# Surrogate-model predictions for known or invented materials (not calculations)

Calculations on monoclinic BaGa2Ge2O8 (C2/m) with ML-hybrid DFT (HSE06) yield an estimated bandgap of 5.07 eV. Calculations on monoclinic MnB2P3O10·2H2O (P2/c) with ML-hybrid DFT (HSE06) yield an estimated bandgap of 3.89 eV. Calculations on tetragonal NbMnRuO6 (P42nm) with ML-hybrid DFT (HSE06) yield an estimated bandgap of 1.30 eV. With ML-hybrid DFT (HSE06), we obtain for FrReF8 (P4/nmm) an estimated bandgap of 3.63 eV. With ML-G0W0 with spin-orbit coupling, we obtain for CaCdO2 (R-3m) an estimated bandgap of 3.80 eV. Calculations on PAuW2O8 (P2/c) with ML-DD-r²SCANH with spin-orbit coupling yield an estimated bandgap of 2.68 eV. Calculations on monoclinic Rb27RaIn17As24P2 (Cc) with ML-hybrid DFT (HSE06) yield an estimated bandgap of 1.16 eV. With ML-hybrid DFT (HSE06), we obtain for orthorhombic AgTa2F11 (Ibam) an estimated bandgap of 4.93 eV.